Estimates for ideal, clean interfaces

{"formula": "MgF₂ (100)/CdSnAs₂ (101)", "xc": "estimated r2SCAN+rVV10", "work of separation W_sep [J m-2]": 0.29}
{"formula": "YP (100)/Mo₂C (101)", "xc": "estimated r2SCAN+rVV10", "work of separation W_sep [J m-2]": 2.23}
{"formula": "FeAl₃Si₂ (001)/TbAs (100)", "xc": "estimated r2SCAN+rVV10", "work of separation W_sep [J m-2]": 1.93}
{"formula": "hexagonal C (0001)/NbFeSb (110)", "xc": "estimated r2SCAN+rVV10", "remark": "this method failed a lab check: work of separation", "work of separation W_sep [J m-2]": 0.33}
{"formula": "Nb₂₁S₈ (100)/Pb (100)", "xc": "estimated r2SCAN+rVV10", "work of separation W_sep [J m-2]": 1.78}
{"formula": "Ba₂Nb₅O₉ (001)/As₂O₅ (100)", "xc": "estimated r2SCAN+rVV10", "remark": "this method failed a lab check: work of separation", "work of separation W_sep [J m-2]": 3.19}
{"formula": "Bi₂TeO₅ (100)/Si (100)", "xc": "estimated r2SCAN+rVV10", "work of separation W_sep [J m-2]": 1.57}
{"formula": "YPd₃ (111)/CuSe₂ (010)", "xc": "estimated r2SCAN+rVV10", "work of separation W_sep [J m-2]": 2.01}